# Values estimated by a neural network for materials that may not exist (not first-principles results)

1. Y12Al7In2Ni2As in I4/mcm: ML-r2SCAN meta-GGA Drude plasma energy ħΩ_p 1.6 eV
2. Ba2Pd3As4 in Fmmm: ML-r2SCAN meta-GGA Drude plasma energy ħΩ_p 2.6 eV
3. LaAu2Zn6 in P4/mmm, No. 123: ML-r2SCAN meta-GGA Drude plasma energy ħΩ_p 6.1 eV
4. ScTiMn in P4/nmm, No. 129: an ML model of the bands' velocities (r²SCAN, with PBEsol's spin-orbit correction) Drude plasma frequency calculated with r2SCAN 2.7 eV